crystal  space group  system  theory  remark  result
interface between largely disordered LuMg and ZrO2  -  -  ML-r2SCAN meta-GGA  a learned potential made the glass  unrelaxed work of separation 4.41 J/m^2
a-(La2O3)0.81(Y2O3)0.1(B2O3)0.09  -  -  ML-r2SCAN+rVV10  a learned potential made the glass  formation energy relative to the pure elements -3.62 eV per atom
Ba1 Mo1 O6 Rb1 Rh1  F-43m, No. 216  temperature: 300  ML-r2SCAN meta-GGA  -  isotropic average of the lattice thermal conductivity tensor at 300 K without isotopic disorder (phonon Boltzmann equation, r2SCAN meta-GGA) 7.3 W m-1 K-1
amorphous Al46Si29La25 oxide  -  -  ML-r2SCAN meta-GGA  a learned potential made the glass  estimated electronic band gap taking tail states into account 4.32 eV
Hf4SeSN4  P21  (10-1) surface  ML-r2SCAN meta-GGA  -  ionization potential 5.47 eV
ZnMnAl4Se8  P-4  neutral Zn vacancy, Zn-rich  ML-r2SCAN meta-GGA  -  formation enthalpy 3.39 eV
Cr dissolved in Ru at 900 K  -  -  ML-r2SCAN meta-GGA  -  free energy of solute segregation to grain boundaries -0.18 eV
(101) Ga27 N1 Sb26 surface  P1, No. 1  -  ML-r2SCAN meta-GGA  -  surface energy 0.57 J/m^2
Hg1 Mg1 Se2  P-4m2, No. 115  interstitial magnesium diffusion, ion charge: 2, path: the easiest  ML-r2SCAN+rVV10 on a learned potential's paths  -  migration barrier 0.69 eV
(010) Ag4 Pd2 Sr1 surface  Cmmm, No. 65  -  ML-r2SCAN meta-GGA  -  WF 3.12 eV
Fe6Pd2B  P4/mmm  -  ML-r2SCAN meta-GGA  -  G 51 GPa
Hf2 N2 O1  I4/mmm, No. 139  neutral hafnium vacancy defect (Vac_Hf), Hf-rich chemical potentials  ML-r2SCAN meta-GGA  -  formation enthalpy 12.42 eV